Neural-network predictions for real and hypothetical materials

ML-r2SCAN run on Fe on CdSe(10-10) finished: interfacial energy γ = 3.2 J m-2
ML-r2SCAN run on Cd₂SeTe(001)/CuZn interface finished: interfacial energy γ = 0.8 J m-2
ML-r2SCAN run on AlGaAs₂(001)/PtGa₂ interface finished: interfacial energy γ = 0.9 J m-2
ML-r2SCAN run on CdTe(001)/W₅Si₃ interface finished: interfacial energy γ = 1.6 J m-2
ML-r2SCAN run on diamond(001)/ZrGa interface finished: interfacial energy γ = 3.6 J m-2
ML-r2SCAN run on InGaP₂(001)/Ir₂P interface finished: interfacial energy γ = 0.7 J m-2
ML-r2SCAN run on Ge(110)/ErGa₃ interface finished: interfacial energy γ = 0.5 J m-2
ML-r2SCAN run on MoNi3 on 6H-SiC(0001) finished: interfacial energy γ = 1.4 J m-2
ML-r2SCAN run on Ge(110)/Ti₄P₃ interface finished: interfacial energy γ = 1.1 J m-2
ML-r2SCAN run on ZnO(0001̄)/YNi₃ interface finished: interfacial energy γ = -3.1 J m-2
ML-r2SCAN run on RhSi on diamond(111) finished: interfacial energy γ = 3.5 J m-2
ML-r2SCAN run on Ga₂AsP(001)/Pt₅Ga₃ interface finished: interfacial energy γ = 0.6 J m-2
ML-r2SCAN run on ZnS(001)/TaNi₂Ga interface finished: interfacial energy γ = 0.9 J m-2
ML-r2SCAN run on TaB2 on Si(001), with segregated Bi finished: interfacial energy γ = 1.5 J m-2
ML-r2SCAN run on GaN(101̄0)/TiIr₃ interface finished: interfacial energy γ = 1.8 J m-2
ML-r2SCAN run on GaSb(110)/LaPd₅ interface finished: interfacial energy γ = -0.5 J m-2
ML-r2SCAN run on CdZnTe₂(001)/WRh₃ interface finished: interfacial energy γ = 1.0 J m-2
ML-r2SCAN run on WC on InGaP2(001) finished: interfacial energy γ = 2.1 J m-2
ML-r2SCAN run on InGaAs₂(001)/Cr₃Ga interface finished: interfacial energy γ = 1.5 J m-2
ML-r2SCAN run on diamond(001)/LaIr₅ interface finished: interfacial energy γ = 3.5 J m-2
ML-r2SCAN run on GaN(0001)/Er₃Si₅ interface finished: interfacial energy γ = 0.1 J m-2
ML-r2SCAN run on InAlP₂(110)/YB₂ interface finished: interfacial energy γ = 0.4 J m-2
ML-r2SCAN run on 4H-SiC(0001̄)/VP₄ interface finished: interfacial energy γ = 1.7 J m-2
ML-r2SCAN run on Ti3Cu4 on AlGaN2(0001) finished: interfacial energy γ = -0.4 J m-2